| crystal | space group | method | result |
|---|---|---|---|
| CdTi₂O₅ | Cmcm, No. 63 | ML-HSE06, on the structure from r2SCAN | electronic permittivity in HSE06 4.35 |
| Sr₂ZnO₃ | P3₂21, No. 154 | ML-HSE06 | electronic permittivity 3.40 |